Calculated results with some random noise added

When interstitially diffusing B, q = +3 in HfO2 (monoclinic) is calculated with approximate HSE06, the migration barrier (along [0 0 1]) is 0.65 eV.